A fitted model's guesses for possibly hypothetical materials.

ZrY2As2 (space group P4/mbm, #127) | ML-r2SCAN | bulk modulus 93 GPa
InHf2C (space group R-3m, #166) | ML-r2SCAN | bulk modulus 138 GPa
PdHf2Sc (space group I4/mmm, #139) | ML-r2SCAN | bulk modulus 108 GPa
Ga2Ir2Mg (space group P-3m1, #164) | ML-r2SCAN+rVV10 | bulk modulus 156 GPa